Estimated by a model fitted to DFT

Task: estimate the ML-predicted r2SCAN+rVV10 result for a film of Fd-3m NdMg2(111) on P63/mmc Sr(0001).
Answer: work of separation (WoS) 1.16 J/m^2

Task: estimate the ML-predicted r2SCAN+rVV10 result for a film of P63/mmc ZrNi3(10-10) on Pm-3m CoGa(110).
Answer: work of separation (WoS) 3.75 J/m^2

Q: What does ML-predicted r2SCAN+rVV10 give for a film of Fm-3m HoTe(100) on R-3m KLaTe2(10-14) (remark: this method failed a lab check: work of separation)?
A: The work of separation (WoS) is 0.51 J/m^2.

Q: What does ML-predicted r2SCAN+rVV10 give for Pm-3n W(111) on R-3m SrSn2As2(0001)?
A: The work of separation (WoS) is 2.73 J/m^2.

Q: What does ML-predicted r2SCAN+rVV10 give for a film of P-6m2 WC(11-20) on I4/mmm TiAl3(001)?
A: The work of separation (WoS) is 4.41 J/m^2.

Q: What does ML-predicted r2SCAN+rVV10 give for a film of P-3m1 Ti2O(0001) on Fm-3m Cu(110)?
A: The work of separation (WoS) is 4.1 J/m^2.

Q: What does ML-predicted r2SCAN+rVV10 give for a film of P63/mmc AuSn(10-10) on Fm-3m BaS(100) (remark: this method failed a lab check: work of separation)?
A: The work of separation (WoS) is 0.69 J/m^2.

Q: What does ML-predicted r2SCAN+rVV10 give for a film of P4/mbm Ta3B2(100) on P63/mmc Dy(0001)?
A: The work of separation (WoS) is 3.61 J/m^2.